formula & method & remark & mean bond length [Å] \\
\hline
amorphous LaHfOxNy (La:Hf = 91:9, O:N = 65:35) & ML-r²SCAN+rVV10 & a learned potential made the glass & 2.44 \\